Values estimated by a neural network for known or invented materials:

## a-SiO2/a-HfO2 (oxide layer: 75% B + 25% C)
ML-r²SCAN results
remark: a learned potential made the glass; this method failed a lab check; the HfO2 is largely crystalline
ΔVT: -0.285 V

## I4/mmm Ca4P2O(001) on R-3 SbI3(10-11)
ML-r2SCAN+rVV10 with HSE06 band edges results
ΔEv (Ca4P2O relative to SbI3): 1.11 eV

## amorphous S70Ge22Si8 oxide
ML-r2SCAN+rVV10 results
remark: a learned potential made the glass
material density: 3.05 g/cc

## hexagonal molybdenum ditelluride (0001)/trigonal silica(10-10) heterojunction
ML-r2SCAN+rVV10 with HSE06 band edges results
ΔEv (MoTe2 relative to SiO2): 4.16 eV

## tetragonal AlPt5P (#123)
ML-r²SCAN results
shear modulus μ: 88 GPa

## tetragonal YNb2Si2 (#139), neutral vacancy on the Si sublattice (VSi), Si-rich
ML-r²SCAN results
formation enthalpy: 3.74 eV

## SrTi0.5Hf0.5O3/Pb0.5Sr0.5HfO3 heterostructure, coherently strained to (001)-oriented NdScO3
an ML model of a dielectric-dependent hybrid+SOC results
remark: this method failed a lab check
ΔEv (SrHf0.5Ti0.5O3 relative to Sr0.5Pb0.5HfO3): -0.98 eV

## rhombohedral Ti9Co8Cu4Pd3 (#166)
ML-r²SCAN results
B0: 164 GPa